Machine-learning estimates, not calculations

hexagonal NiSb (0001) deposited on cubic AlP (111)A was studied in estimated r2SCAN+rVV10 (remark: this method failed a lab check: work of separation), where its work of separation equals 3 J/m².